Lu5O4F7 [Aea2]
functional: ML-r2SCAN shifted to the HSE06 gap
n_∞: 1.75

Ca₃TeO₆ [R3]
functional: ML-r2SCAN + spin-orbit coupling
SOC-corrected r2SCAN band gap: 4.22 eV

Ba₁₂UO₇ [R3̄]
functional: ML-r2SCAN+rVV10
degree of spin polarisation at the Fermi energy: 9 %

Ir2ZnSb6 [Pbam]
functional: ML-r2SCAN
rms electron group velocity at E_F: 4.51 ×10⁵ m/s